Machine-learning estimates, not calculations

At the ML-predicted r2SCAN+rVV10 level, Tl(10-11) (P6_3/mmc)/HfSi(001) (Pnma) shows a work of separation of 1.4 J/m².
According to ML-predicted r2SCAN+rVV10, VN(100) (Fm-3m)/ThRh3(100) (Pm-3m) has a work of separation of 3.6 J/m².